ML-r2SCAN predicts that orthorhombic Sc5Bi (Cmmm) has a Debye-averaged speed of sound of 2.9 km s⁻¹. ML-r2SCAN gives trigonal AcMgZn2N2 (P-3m1) a Debye-averaged speed of sound of 2.9 km s⁻¹. ML-r2SCAN predicts that trigonal NiBa4O5 (P3m1) has a Debye-averaged speed of sound of 2.5 km s⁻¹. ML-r2SCAN gives trigonal NaScF4 (P31) a Debye-averaged speed of sound of 3.6 km s⁻¹. ML-r²SCAN+U predicts that Cu2MnP2O8(OH) (P21/m) has a Debye-averaged speed of sound of 3.6 km s⁻¹. ML-r2SCAN gives trigonal VCoRuNi (P-3m1) a Debye-averaged speed of sound of 3.9 km s⁻¹. ML-r²SCAN+U predicts that helvite (Be3Mn4Si3O12S) has a Debye-averaged speed of sound of 4.3 km s⁻¹. ML-r2SCAN predicts that Ba2Mg2Ga13Ag20Ru5 (P4mm) has a Debye-averaged speed of sound of 2.2 km s⁻¹. ML-r2SCAN gives orthorhombic IrPtO6 (Pmm2) a Debye-averaged speed of sound of 2.9 km s⁻¹. ML-r2SCAN predicts that TiMnIrCd (I-4m2) has a Debye-averaged speed of sound of 2.6 km s⁻¹. ML-r2SCAN gives rhombohedral SrNiSi2 (R-3m) a Debye-averaged speed of sound of 3.8 km s⁻¹. ML-r2SCAN gives orthorhombic LiTiCN (Immm) a Debye-averaged speed of sound of 6.1 km s⁻¹. ML-r2SCAN predicts that triclinic Mn2Ga3Co6Si3B8 (P1) has a Debye-averaged speed of sound of 4.6 km s⁻¹. ML-r²SCAN+rVV10 predicts that monoclinic P8H20Cl4N2Cs (P21/c) has a Debye-averaged speed of sound of 1.9 km s⁻¹. ML-r²SCAN+U gives BaCo4InO7 (P21) a Debye-averaged speed of sound of 2.9 km s⁻¹. ML-r2SCAN gives cubic Zn2HfIn (Fm-3m) a Debye-averaged speed of sound of 2.5 km s⁻¹.